Estimates, from a fitted model

Columns: ML-estimated C33 [GPa]; ML-estimated enthalpy of formation [eV/atom]; ML-estimated volume per atom [Å³]; ML-estimated θ_D [K]; ML-estimated bulk modulus K [GPa]
ordered SiSe1.5S0.5: 48.2 -0.66 27.5 160 13.7
Ba2Zn3Cr2F16: 104 -3.19 13.03 333 57
sodium gadolinium selenide NaGdSe2: 62 -1.90 26.1 235 39.8
LuNi2Sb2C (space group I4/mmm): 196 -0.39 16.55 276 122
iron sulfide Fe2S3 (space group R-3c): 158 -0.54 15.40 428 81
PrNi2Ge2As: 166 -0.73 16.93 329 110
ErNO4: 162 -1.80 11.81 371 90
LuRu2B2C: 359 -0.49 11.76 362 227
cesium zinc chloride CsZnCl3: 29.3 -1.88 30.5 152 13.7
dysprosium nickel cobalt boride DyNi2Co2B: 290 -0.41 12.40 389 166
zinc nickel oxide Zn0.255Ni0.765O2: 138 -0.92 10.16 426 112
CsCr(SO4)2: 57 -1.91 14.67 336 32.3
ytterbium iron gallium silicide Yb2FeGa4Si2: 151 -0.55 17.58 306 92
aluminum selenide AlSe (space group R3m): 32.1 -0.96 24.4 249 30.7
Ca0.3Pb0.7SiO3: 147 -2.66 14.14 370 74
intermetallic Ni0.1Zn0.9 (space group P63/mmc): 160 -0.15 14.08 328 94
CaCNi3N4: 269 -0.25 11.31 430 113
intermetallic MgNb: 115 0.06 19.41 345 83
terbium iron platinum germanide Tb2FePt4Ge2 (space group I4/mmm): 231 -0.92 17.44 247 154
ZnAg2C4O4: 88 -0.60 14.60 242 36.8
ruthenium oxide Ru2O3 (space group R-3m): 367 -0.99 10.35 526 273
CMo: 818 -0.19 10.25 756 351
TiSiO4: 349 -3.20 10.76 727 173
InAsS4: 38.6 -0.35 24.7 203 20.7
NaHMoO4: 70 -1.89 12.88 350 39.9
intermetallic La0.05Pr0.95: 55 -0.06 34.8 150 29.2
copper vanadium selenide CuVSe2: 138 -0.65 18.03 236 75
Sr5Re2Ge4O17: 163 -2.48 14.48 367 92
intermetallic Mn3.61Sn0.39: 173 -0.04 13.69 378 98
lutetium iron indium arsenide LuFeIn4As2: 113 -0.38 22.1 214 72
rubidium manganese bromide Rb3Mn2Br7: 35.3 -1.67 33.1 147 16.7
InSbAs2O8: 87 -1.52 14.11 305 44.9